Calculated results with some random noise added

Compound	System	Functional	Transition level above valence band (0/-1) [eV]
w-AlN	interstitial nitrogen	approximate HSE06	3.49